ML estimates for known or invented materials (not simulated directly).

Na6CrF12 in R-3 by ML-DFT-r2SCAN (remark: without LO-TO splitting) => highest phonon wavenumber at q = 0 (without LO–TO splitting) 598 cm⁻¹